Surrogate-model predictions

Q: What does estimated r2SCAN+rVV10 give for a hexagonal Hf₃Al₃C₅(0001)/cubic YZn(111) stack?
A: The work of separation W_sep is 2.84 J/m2.

Q: What does estimated r2SCAN+rVV10 give for an orthorhombic La₃TaO₇(110)/cubic Li₂S(111) stack?
A: The work of separation W_sep is 1.41 J/m2.